Surrogate-model predictions for materials that may not exist.

[ML-HSE06+SOC] MgSe–GaSb heterointerface (substrate: ZnTe(001)) (remark: this method failed a lab check): conduction band offset Ec(GaSb) − Ec(MgSe) = -0.26 eV
[ML-HSE06+SOC] SiGe (Ge content 34.375%)–SiGe (Ge content 75%) heterointerface (substrate: Si0.375Ge0.625(001)) (remark: this method failed a lab check): conduction band offset Ec(Si0.25Ge0.75) − Ec(Si0.65625Ge0.34375) = 0.37 eV
[ML-HSE06+SOC] GaAsSb (Sb content 56.25%)–In0.25Al0.0625Ga0.6875As0.1875Sb0.8125 heterointerface (substrate: In0.125Al0.875Sb(001)) (remark: this method failed a lab check): conduction band offset Ec(In0.25Al0.0625Ga0.6875As0.1875Sb0.8125) − Ec(GaAs0.4375Sb0.5625) = 0.21 eV
[ML-HSE06+SOC] InSb–In0.5Al0.25Ga0.25As0.3125P0.6875 heterointerface (substrate: InP(001)) (remark: this method failed a lab check): conduction band offset Ec(In0.5Al0.25Ga0.25As0.3125P0.6875) − Ec(InSb) = 0.18 eV
[ML-HSE06+SOC] AlGaSb (Al content 50%)–In0.5Ga0.5As0.25P0.3125Sb0.4375 heterointerface (substrate: GaSb(001)) (remark: this method failed a lab check): conduction band offset Ec(In0.5Ga0.5As0.25P0.3125Sb0.4375) − Ec(Al0.5Ga0.5Sb) = -0.84 eV
[ML-HSE06+SOC] In0.9375Ga0.0625P/In0.3125Al0.375Ga0.3125As0.6875Sb0.3125 on GaSb(001) (remark: this method failed a lab check): conduction band offset Ec(In0.3125Al0.375Ga0.3125As0.6875Sb0.3125) − Ec(In0.9375Ga0.0625P) = 0.18 eV
[ML-HSE06+SOC] InAlP (In content 6.25%)–MgSeTe (Te content 12.5%) heterointerface (substrate: InP(001)) (remark: this method failed a lab check): conduction band offset Ec(MgSe0.875Te0.125) − Ec(In0.0625Al0.9375P) = 0.61 eV
[ML-HSE06+SOC] GaP/In0.125Al0.1875Ga0.6875As on In0.625Ga0.375P(001) (remark: this method failed a lab check): conduction band offset Ec(In0.125Al0.1875Ga0.6875As) − Ec(GaP) = -0.01 eV
[ML-HSE06+SOC] AlGaP (Al content 93.75%)–InAlAs (In content 87.5%) heterointerface (substrate: GaSb(001)) (remark: this method failed a lab check): conduction band offset Ec(In0.875Al0.125As) − Ec(Al0.9375Ga0.0625P) = -0.30 eV
[ML-HSE06+SOC] In0.3125Ga0.6875As/Zn0.125Cd0.875S0.625Se0.375 on GaAs(001) (remark: this method failed a lab check): conduction band offset Ec(Zn0.125Cd0.875S0.625Se0.375) − Ec(In0.3125Ga0.6875As) = -0.23 eV
[ML-HSE06+SOC] In0.5Ga0.5Sb/AlSb on InAs(001) (remark: this method failed a lab check): conduction band offset Ec(AlSb) − Ec(In0.5Ga0.5Sb) = 0.50 eV
[ML-HSE06+SOC] Ge/Zn0.5Cd0.5S0.9375Se0.0625 on In0.875Al0.125As(001) (remark: this method failed a lab check): conduction band offset Ec(Zn0.5Cd0.5S0.9375Se0.0625) − Ec(Ge) = 0.27 eV
[ML-HSE06+SOC] Si0.125Ge0.875/Si0.59375Ge0.28125Sn0.125 on Si0.25Ge0.75(110) (remark: this method failed a lab check): conduction band offset Ec(Si0.59375Ge0.28125Sn0.125) − Ec(Si0.125Ge0.875) = -0.25 eV
[ML-HSE06+SOC] In0.25Ga0.75Sb/In0.5Ga0.5Sb on GaSb(001) (remark: this method failed a lab check): conduction band offset Ec(In0.5Ga0.5Sb) − Ec(In0.25Ga0.75Sb) = 0.00 eV
[ML-HSE06+SOC] In0.4375Al0.5625As0.375Sb0.625–InAlAs (In content 62.5%) heterointerface (substrate: InP(001)) (remark: this method failed a lab check): conduction band offset Ec(In0.625Al0.375As) − Ec(In0.4375Al0.5625As0.375Sb0.625) = -0.56 eV
[ML-HSE06+SOC] Al0.5625Ga0.4375N/In0.125Al0.5625Ga0.3125N on GaN(0001) (remark: this method failed a lab check): conduction band offset Ec(In0.125Al0.5625Ga0.3125N) − Ec(Al0.5625Ga0.4375N) = -0.42 eV
[ML-HSE06+SOC] In0.3125Al0.375Ga0.3125As–InGaAs (In content 12.5%) heterointerface (substrate: GaAs(110)) (remark: this method failed a lab check): conduction band offset Ec(In0.125Ga0.875As) − Ec(In0.3125Al0.375Ga0.3125As) = -0.20 eV
[ML-HSE06+SOC] Si0.53125Ge0.46875/Cd0.625Mg0.375S on Si0.5Ge0.5(001) (remark: this method failed a lab check): conduction band offset Ec(Cd0.625Mg0.375S) − Ec(Si0.53125Ge0.46875) = -0.15 eV
[ML-HSE06+SOC] In0.1875Al0.6875Ga0.125N–AlGaN (Al content 68.75%) heterointerface (substrate: ZnO(10−10)) (remark: this method failed a lab check): conduction band offset Ec(Al0.6875Ga0.3125N) − Ec(In0.1875Al0.6875Ga0.125N) = 0.48 eV
[ML-HSE06+SOC] InGaAs (In content 50%)–AlGaSb (Al content 68.75%) heterointerface (substrate: In0.75Al0.25As(001)) (remark: this method failed a lab check): conduction band offset Ec(Al0.6875Ga0.3125Sb) − Ec(In0.5Ga0.5As) = 1.07 eV
[ML-HSE06+SOC] In0.5Al0.1875Ga0.3125As/MgS on GaAs(110) (remark: this method failed a lab check): conduction band offset Ec(MgS) − Ec(In0.5Al0.1875Ga0.3125As) = 0.68 eV
[ML-HSE06+SOC] In0.3125Ga0.6875As0.375Sb0.625–InGaAs (In content 87.5%) heterointerface (substrate: InP(001)) (remark: this method failed a lab check): conduction band offset Ec(In0.875Ga0.125As) − Ec(In0.3125Ga0.6875As0.375Sb0.625) = -0.56 eV
[ML-HSE06+SOC] GaAsSb (Sb content 68.75%)–InAsSb (Sb content 18.75%) heterointerface (substrate: InP(110)) (remark: this method failed a lab check): conduction band offset Ec(InAs0.8125Sb0.1875) − Ec(GaAs0.3125Sb0.6875) = -0.64 eV
[ML-HSE06+SOC] InGaAs (In content 37.5%)–InP heterointerface (substrate: In0.625Al0.375As(001)) (remark: this method failed a lab check): conduction band offset Ec(InP) − Ec(In0.375Ga0.625As) = 0.34 eV